# Neural-network predictions for possibly hypothetical materials (not first-principles results)

film of Pt<sub>3</sub>In on a-Al<sub>2</sub>O<sub>3</sub> by ML-r2SCAN meta-GGA (remark: a learned potential made the glass; this method failed a lab check) => effective work function 4.89 eV
(110)-oriented RuTaLi<sub>4</sub>Na<sub>3</sub>O<sub>9</sub> surface (space group #33), from the bulk band edges by ML-HSE06 hybrid DFT => VBM depth below vacuum 5.44 eV